# Neural-network predictions for materials that may not exist

ML-r2SCAN predicts that InWN3 (space group R3c) (remark: without LO-TO splitting) has a highest optical phonon frequency at Γ of 976 cm-1.